Surrogate-model predictions

Compound	System	Theory	Binding energy with pair and constituents neutral [eV]
diamond cubic Si	Mn_i-Ni_i pair	ML-estimated HSE06	0.34